Compound; Space group; Case; Method; Remark; Result
orthorhombic Sr2AgBi3; Pmm2, #25; -; ML-r2SCAN+rVV10; -; imaginary dielectric function ε2 (interband only) at 0.5 eV 19.5
tetragonal SrTa2Al4; I4/mmm, #139; -; ML-r2SCAN; -; elastic anisotropy (universal index) 0.58
triclinic Mn2As2PO12; P1, #1; -; ML-r2SCAN+U shifted to the HSE06 gap; -; long-wavelength refractive index 1.97
orthorhombic CsNaAgSeI; Cmc21, #36; -; ML-r2SCAN+rVV10; -; crystal binding energy relative to isolated atoms 2.91 eV atom⁻¹
tetragonal Rh5Sn; P4/mmm, #123; -; ML-r2SCAN; -; spectral extent of optical hyperbolicity 0.000 eV
tetragonal calcium selenate; I41/a, #88; fluorine at the oxygen position; ML-r2SCAN with HSE06 band edges; further charges may be stable; E_CBM - E(+/0) 2.99 eV
glassy silicon zirconium calcium oxide (Zr/(Si+Zr+Ca) = 0.22, Ca/(Si+Zr+Ca) = 0.08); -; -; ML-r2SCAN+rVV10; a learned potential made the glass; average bond length d_avg 1.831 Å
rhombohedral Cu3Zn2Al2; R-3m, #166; -; ML-r2SCAN; -; figure of merit ρλ along the optimal transport axis 8.5 ×10⁻¹⁶ Ω m²
monoclinic NaNdP4O12; P21, #4; -; ML-r2SCAN shifted to the HSE06 gap; -; α at 589 nm (direct transitions only) 0.0 per μm
tetragonal La2HfAu3Al4; P-4m2, #115; -; ML-r2SCAN; -; elastic anisotropy (universal index) 0.278
orthorhombic VIr5; Cmmm, #65; -; ML-r2SCAN; -; C66 250.5 GPa
monoclinic Tl4Zn15In2S24; Cm, #8; -; ML-r2SCAN; -; c-axis electron effective mass 0.220 m_e
triclinic ordered BaSi0.5Sn0.5O2; P-1, #2; -; ML-r2SCAN; -; crystal binding energy relative to isolated atoms 5.65 eV atom⁻¹
YbPdGa; Pnma; -; ML-r2SCAN; -; 633 nm reflectance 62.6 %
triclinic CuGeF6; P-1, #2; -; ML-r2SCAN+U; -; ferromagnetic stabilization energy relative to the lowest competing magnetic order -1 meV per magnetic atom
hexagonal Sr4ZnGeH2; P-6m2, #187; -; ML-r2SCAN; -; average interband dielectric loss factor ε″ over the 800–2500 nm band 16.7
LaPt2 contact on β-Ga2O3(001); -; -; ML-r2SCAN with HSE06 band edges; this method failed a lab check; EF − Ev at the interface 4.08 eV
CaV3(SO4)6; P1; -; ML-r2SCAN+U; -; volume magnetization μ0M 0.125 T
tetragonal SrCaF; P4/nmm, #129; -; ML-r2SCAN+rVV10; -; interconnect figure of merit ρλ 36.8 ×10⁻¹⁶ Ω m²
trigonal Zr6ScTiSn4N4; P3m1, #156; -; ML-r2SCAN; -; C44 89.4 GPa
tetragonal CsGa(NH2)4; P4/n, #85; -; ML-r2SCAN + spin-orbit coupling; -; band gap Eg including spin-orbit coupling (r2SCAN) 3.93 eV
monoclinic Cs4Am3Si4O17; C2/m, #12; -; ML-r2SCAN shifted to the HSE06 gap; -; E_onset (direct absorption, α = 10/μm) 2.14 eV
monoclinic La2Mg3In2; C2/m, #12; -; ML-r2SCAN; -; 450 nm reflectance 57.0 %
orthorhombic Mn2Al6P; P2221, #17; -; ML-r2SCAN; -; max. atomic moment 2.45 Bohr magnetons